Estimated by a model fitted to DFT

Cmc21 BaMgF4(010) with a Fd-3m MgAl2O4(110) overlayer; surrogate r2SCAN+rVV10; work of separation 1 J/m²
Pnma GeSe(100) with a Pmc21 ScAlN2(100) [wurtzite (11-20)] overlayer; surrogate r2SCAN+rVV10; work of separation 1.27 J/m²
W(110) bonded to TaB(101) (CrB structure); surrogate r2SCAN+rVV10 (remark: this method has passed no lab check, and failed one on pairs that react); work of separation 4.78 J/m²
Cr(110) bonded to Ti-terminated Ti2SnC(0001) (211 MAX structure); surrogate r2SCAN+rVV10 (remark: this method has passed no lab check, and failed one on pairs that react); work of separation 4.47 J/m²